README: all listed values are machine-learned estimates of what the stated method would give and should not be cited as calculations or measurements. Some random noise has been added.

For reference, the estimated HSE06 neutral complex binding energy for a complex of N on the O sublattice and B at a site normally held by Al at nearest-neighbour separation in θ-Al2O3 is about 0.7 eV.
Turning to the first-neighbour pair formed by Hf at an interstitial site and interstitial Zr in GaSb (F-43m), the estimated HSE06 neutral-state binding energy amounts to 0.5 eV.
In the case of a pair of adjacent defects in cuprite Cu2O comprising the Mg-on-Cu substitution and Nb substituting for Cu, the pair stabilization energy (energy saved by combining two neutral defects into a neutral complex) from estimated HSE06 is about 1.1 eV.
When the nearest-neighbour configuration of substitutional Zn on the Y site and an interstitial W atom in bixbyite Y2O3 is treated with estimated HSE06, the binding energy (drop in energy from two distant neutral defects to one neutral pair) is 5.4 eV.
For the Au interstitial adjacent to the B-on-In substitution in zinc-blende InP, the estimated HSE06 complex binding energy (sum of the two neutral formation energies minus that of the neutral pair) is about 1.0 eV.
For the 1NN complex of the Au interstitial with P at a site normally held by C in 4H-SiC, the defect-pair binding energy (all species neutral, positive for attraction) expected from estimated HSE06 is 2.0 eV.
As for the first-neighbour pair formed by Ni at an interstitial site and the Ta interstitial in 3C-SiC (remark: all defects neutral), the defect-defect binding energy with estimated HSE06 comes out at 1.8 eV.
Question: For the nearest-neighbour pair of substitutional Sr on the In site and Te substituting for O in In2O3 (Ia-3), what is the neutral-state binding energy in estimated HSE06? Answer: 1.5 eV.
For a pair of adjacent defects in zinc-blende AlAs comprising C substituting for Al and an interstitial W atom (remark: all defects neutral), the estimated HSE06 pair binding energy is about 2.8 eV.
The pair binding energy obtained with estimated HSE06 for substitutional F on the N site immediately neighbouring W occupying one B site in BN (F-43m) (remark: all defects neutral) is about 0.52 eV.
